Values estimated by a neural network for materials that may not exist (not calculations):

| compound | space group | theory | remark | result |
|---|---|---|---|---|
| C6H12O14P2Ca | P-1 | ML-r2SCAN+rVV10 | - | mean acoustic wave velocity 2.91 km s⁻¹ |
| Mn4AuAg3 | I4/mmm | ML-r2SCAN meta-GGA | - | universal anisotropy index (5G_V/GR + KV/KR − 6) 2.9 |
| SnPb2S3 | Imm2 | ML-r2SCAN+rVV10 shifted to the HSE06 gap | - | estimated energy difference ΔE (absorption onset minus band gap) 0.186 eV |
| Al3Ni12Mo | P4/mmm | ML-r2SCAN meta-GGA | - | d ln μ/d ln V of the magnetic moment μ 1.73 |
| AsO5P | P4_2/mbc | ML-r2SCAN with spin–orbit coupling | - | spin-splitting parameter α of the conduction band 0.0000 eV Å |
| DyCr2Ge3B4 | Pbam | ML-r2SCAN meta-GGA | - | elastic constant C66 133.7 GPa |
| WMnBe2O6 | P2_1/c | ML-r2SCAN+U and HSE06 | - | ionic dielectric constant 14.3 |
| Zn2PdIn | Cmcm | ML-r2SCAN meta-GGA | - | volume-specific absorption cross-section σ_abs/V of a small sphere in H₂O (400–700 nm) 14.0 μm²/μm³ |
| Ca4Sn3O10 | I4/mmm | ML-HSE06 hybrid DFT | - | RI 1.89 |
| ZnNbSi | Cmcm | ML-r2SCAN meta-GGA | - | ε2 at 1.5 eV excluding the intraband (Drude) term 16.6 |
| amorphous ZrO2-SiO2-HfO2 (18 mol% SiO2 and 9 mol% HfO2, balance ZrO2) | - | ML-r2SCAN+rVV10 | a learned potential made the glass | mean cation coordination number 6.04 |
| Fe3PtO6H2 | P-3m1 | ML-r2SCAN meta-GGA | - | mass density 6.38 g cm⁻³ |